# Machine-learning estimates for known or invented materials

MgTiTeO6 in C2/m was studied in ML-DFT (r2SCAN), where its formation energy equals -2.28 eV per atom. Within ML-HSE06 with spin–orbit coupling, the gallium arsenide–ZnMgS (Zn content 37.5%) heterointerface, (110) orientation, at the in-plane lattice constant of Ge (remark: this method failed a lab check) is found to have an electron barrier from the first layer into the second of 0.29 eV. AlAs/In0.625Al0.3125Ga0.0625P on GaAs(001) was studied in ML-HSE06 with spin–orbit coupling (remark: this method failed a lab check), where its electron barrier from the first layer into the second equals 0.16 eV. amorphous Fe0.67B0.25Cu0.04Ge0.04 was studied in ML-DFT (r2SCAN) (remark: a learned potential made the glass; the modulus is about 15% above a fully relaxed glass's), where its Young's modulus equals 178 GPa. Within ML-DFT (r2SCAN), Tl2Cr12GaAu16S8 in Fm-3m is found to have a formation energy of -0.34 eV per atom. Within ML-DFT (r2SCAN), the (01-1) surface of K16TiZr7O24 in P1 is found to have a surface energy of 0.52 J/m². The (103) surface plane of Sr2Mg2P2O in I4/mmm was studied in ML-r2SCAN+rVV10, where its surface energy equals 1.12 J/m². Within ML-DFT (r2SCAN), SrLaHfIrO6 in Pc is found to have a mean linear thermal expansion at 300 K of 6.6 ppm/K. a crystalline zirconium carbide electrode on a-Al2O3 was studied in ML-DFT (r2SCAN) (remark: a learned potential made the glass), where its unrelaxed work of separation equals 1.63 J/m². Within ML-r2SCAN+rVV10, Pnma SrZrO3(101) on Pnna GeAsSe(001) (remark: this method failed a lab check) is found to have a work of separation of 0.48 J/m². Within ML-DFT (r2SCAN), the (221) surface plane of C8H8CdN4S2 in C2/c is found to have an ionization potential of 6.09 eV. Within ML-r2SCAN+U, Li4Fe3CrO8 in C222 is found to have a shear modulus of 90 GPa. Within ML-DFT (r2SCAN), the (10-17) surface of Ca2Au15In2 in R-3m is found to have a surface energy of 0.81 J/m². Within ML-DFT (r2SCAN), Mn4GaCuSe7S in R3m is found to have a shear modulus of 21.5 GPa. the scandium(0001)/niobium nitride (110) interface was studied in ML-r2SCAN+rVV10 (remark: this method failed a lab check), where its work of separation equals 4.24 J/m². BaIn2F8 in C2/m was studied in ML-DFT (r2SCAN), where its mean electron effective mass equals 0.51 electron masses.